Properties predicted by machine learning for real and hypothetical materials:

When Ca2ScTaO6 (P212121) (at 300 K) is calculated with ML-r2SCAN, the monoisotopic lattice thermal conductivity is 4 W/m·K.